| formula | space group | method | electronic polarizability volume [Å³ per formula unit] |
|---|---|---|---|
| SrCaZnF6 | Imma | ML-HSE06 hybrid DFT | 9 |
| Ge1 O9 V3 | Cc, monoclinic | ML-r2SCAN+U and HSE06 | 23 |
| Ho3 O7 Sb1 | P-1, triclinic | ML-HSE06 hybrid DFT | 16 |
| Ge1 S5 | P1, triclinic | ML-HSE06 hybrid DFT | 19 |
| F1 Mg1 Na1 O4 S1 | C2/c, monoclinic | ML-r2SCAN meta-GGA | 6.5 |
| Ge1 O4 Sr2 | I4/mmm, tetragonal | ML-r2SCAN meta-GGA | 10 |
| S2 Se2 Te4 Y2 Zn5 | C2/c, monoclinic | ML-r2SCAN and r2SCAN+rVV10 | 56 |
| Ca1 Mn1 Mo1 O4 | Pnma, orthorhombic | ML-r2SCAN+U and HSE06 | 12 |
| Ag2 F8 Ni3 | P31c, trigonal | ML-HSE06 hybrid DFT | 14 |
| ZnSn(SO4)3 | R3c | ML-r2SCAN meta-GGA | 19 |
| Na1 Nb1 O6 Sr3 | R-3c, rhombohedral | ML-HSE06 hybrid DFT | 18 |
| Cl1 Fe1 H1 O4 | Pnma, orthorhombic | ML-r2SCAN+U and HSE06 | 7 |
| As4 Ga4 Hg1 Se1 | R3m, rhombohedral | ML-r2SCAN meta-GGA | 42 |
| B1 Ba5 Cu1 F7 O4 | I4/mcm, tetragonal | ML-HSE06 hybrid DFT | 26 |
| I6 K2 Po1 | Ima2, orthorhombic | ML-HSE06 hybrid DFT | 53 |
| Mg1 O2 Sr1 | P3121, trigonal | ML-r2SCAN meta-GGA | 5.9 |
| Nb3Hg2O3F13 | P21/c | ML-r2SCAN and r2SCAN+rVV10 | 27 |
| O1 Se4 Sr5 | Immm, orthorhombic | ML-r2SCAN and r2SCAN+rVV10 | 37 |
| SrCdP2O7 | P21/c | ML-HSE06 hybrid DFT | 13 |
| Ag1 S4 Sn1 Tl1 | Imma, orthorhombic | ML-HSE06 hybrid DFT | 27 |
| Ag5 Er4 F1 O16 Ti4 | I-4, tetragonal | ML-HSE06 hybrid DFT | 45 |
| Cd7 Po2 S7 Se1 | Cc, monoclinic | ML-HSE06 hybrid DFT | 67 |
| Ga1 Lu1 O7 Sb1 Y1 | Imma, orthorhombic | ML-r2SCAN meta-GGA | 15 |
| SrSeO4 | I41/a | ML-r2SCAN meta-GGA | 8 |
| Ca1 Ge1 O4 Sr1 | P212121, orthorhombic | ML-r2SCAN meta-GGA | 10 |
| double perovskite Mn2CrSbO6 | - | ML-HSE06 hybrid DFT | 14 |
| Al1 B6 O18 Sr6 Tm1 | P21, monoclinic | ML-HSE06 hybrid DFT | 37 |
| Rb5Nd3Sm2O10 | C2/c | ML-HSE06 hybrid DFT | 36 |
| Ca1 Eu2 O6 Pd1 | R3, rhombohedral | ML-HSE06 hybrid DFT | 19 |
| Mo2 O7 Si1 | P21, monoclinic | ML-HSE06 hybrid DFT | 17 |
| Ca1 Co2 F6 | P-3m1, trigonal | ML-HSE06 hybrid DFT | 8 |
| Ba6 O2 S3 Te1 | C2/m, monoclinic | ML-r2SCAN and r2SCAN+rVV10 | 48 |